# Properties predicted by machine learning for real and hypothetical materials

YPt2C in P6222, neutral Y vacancy, Y-rich; ML-r²SCAN; formation energy 4.55 eV
Si₀.₁₂₅Ge₀.₈₇₅/GaP heterojunction, strained to Ge (110); ML-HSE06 + SOC (remark: this method failed a lab check); hole barrier from the first layer into the second 0.82 eV
amorphous In29Se71; ML-r²SCAN+rVV10 (remark: a learned potential made the glass); formation energy -0.39 eV/atom
KF in Fm-3m; ML-r²SCAN0; electronic permittivity 1.89
Mo₅O₆ (303̄4) in No. 193; ML-r²SCAN; work function 4.17 eV
P6₃/mmc BN (0001)/Cm ScAl₃N₄ (010) [wurtzite (11-20)] interface; ML-r²SCAN+rVV10 with HSE06 band edges; valence offset (film less substrate) -0.45 eV
SrHfO₃/LaSc₀.₇₅Lu₀.₂₅O₃ heterojunction, strained to Sr₀.₅Pb₀.₅Hf₀.₂₅Sn₀.₇₅O₃ (001); an ML model of a dielectric-dependent hybrid + SOC (remark: this method failed a lab check); electron barrier from the first layer into the second 0.42 eV
Pt₂CuIn in No. 119; ML-r²SCAN; formation energy -0.39 eV/atom
niobium in aluminum at 650 K; ML-r²SCAN; free energy of segregation to grain boundaries -0.37 eV
bilayer of Ag₂WS₄; ML-r²SCAN+rVV10 (remark: this method failed a lab check); work of separation 0.232 J/m²
PbHfO3/KNbO3 on Ba0.5Ca0.5HfO3(001); an ML model of a dielectric-dependent hybrid + SOC (remark: this method failed a lab check); electron barrier from the first layer into the second -1.16 eV
Pt (001) on a BeO (112̄0) substrate; ML-r²SCAN+rVV10 with HSE06 band edges; electron barrier 5.88 eV